At the ML-r2SCAN+rVV10 with HSE06 band edges level, rhombohedral ZnPdF₆(01-12) on an orthorhombic Au₂O₃(010) substrate shows a valence band discontinuity ΔEv (positive if higher in the film) of -1.9 eV.
At the ML-r²SCAN level, non-crystalline As₀.₃₉S₀.₃₈Ti₀.₂₃ (remark: a learned potential made the glass) shows a low-frequency dielectric constant of 19.
According to ML-r²SCAN, In3Nb on amorphous HfO2 (remark: a learned potential made the glass) has a work of adhesion Wad for rigid separation of 0.6 J/m2.
According to ML-HSE, gadolinium tantalate [Pnc2] has a high-frequency dielectric constant ε∞ of 4.3.
According to ML-r²SCAN, Fe4Te3Se [Cmm2] has a high-frequency dielectric constant ε∞ of 12.
At the ML-r2SCANh level, Sc₂Ga₄O₉ [Pbam] (remark: without LO-TO splitting) shows an ω_max(Γ) of 832 cm⁻¹.
According to ML-r2SCAN with HSE06's shift, amorphous B52Si42Ti6 oxide (remark: a learned potential made the glass; this method failed a lab check) has an estimated optical band gap (Tauc) of 5.4 eV.
At the ML-r²SCAN level, ZnLaGaO₄ [C2/c] (remark: without LO-TO splitting) shows an ω_max(Γ) of 721 cm⁻¹.
According to ML-r²SCAN, a Hf₆Zr₃Mn₄Si₁₀P₂(0001) slab [R3m] has an E_surf of 1.6 J/m2.
At the ML-r²SCAN level, the neutral point defect V_C in ordered Hf₀.₅Ti₀.₅C [R-3m] (under carbon-rich conditions) shows a formation energy of 0.9 eV.
At the ML-r²SCAN level, YBeSiBO₆ [P-1] shows a bulk modulus K of 181 GPa.
At the ML-r²SCAN level, a neutral Ba vacancy in BaOs6O12 [P4/n] (Ba-rich) shows a formation energy of 6.3 eV.
According to ML-r2SCAN+rVV10, RaSn(H2PO2)6 [Cm] has an E_form of -1.4 eV per atom.
At the ML-r²SCAN level, CaY₅S₆ [C2/m] shows an E_form of -2.3 eV per atom.
According to ML-HSE, Sc₂GeO₄ [P2₁/c] has an εs of 19.
At the ML-r²SCAN level, Be₈GeK₂As₂Se₇ [Pmn2₁] shows a shear modulus of elasticity of 40 GPa.
According to ML-r2SCAN+rVV10, Cs₂ThS₃ [C2/m] has an effective mass (holes) of 2.7 m0.
According to ML-r2SCAN+U+rVV10, BiCu₄O₄ [P-42m] has a bulk modulus K of 88 GPa.
At the ML-r²SCAN level, Ca₈Ti₆W₇O₂₄ [Cmc2₁] shows an estimated VBM–CBM gap of 0.4 eV.
According to ML-r2SCAN+rVV10, Bi₂GaZrVO₉ [Cm] has an average electron effective mass of 2.0 m0.
According to ML-r²SCAN, Ta2AlB6 [P6/mmm] has a bulk resistivity at room temperature of 14 uOhm cm.
At the ML-r2SCAN+rVV10 level, Sr₅MoN₅ [C2/m] shows an E_form of -1.0 eV per atom.
At the ML-r2SCAN, quasi-harmonic to first order level, Sc₆Nb₃TlBi₂O₂₄ [P2₁/c] shows an average linear CTE at room temperature (r2SCAN) of 6 ×10⁻⁶ K⁻¹.
At the ML-r²SCAN level, an Y₃Cu₄Ge₆(001) slab [P2₁/m] shows a WF of 4.5 eV.